compound	space group	method	density [g/cc]
hexagonal Sn2S	P63/mmc, #194	ML-r2SCAN	5.25
monoclinic Ca8NiRh2	C2/m, #12	ML-r2SCAN+rVV10	3.09
monoclinic Cs4Sc3InP8S28	C2, #5	ML-HSEsol	2.69
orthorhombic Ca3Al4Zn8Ag4Pt	Imm2, #44	ML-r2SCAN	6.34
monoclinic Ti3GeC	C2/m, #12	ML-r2SCAN	5.38
cubic Y4P3N	P-43m, #215	ML-r2SCAN+rVV10	4.27
orthorhombic ZnRh2GeS6	Imma, #74	ML-r2SCAN	4.89
orthorhombic Cu2BiO4	Cmcm, #63	ML-r2SCAN	8.06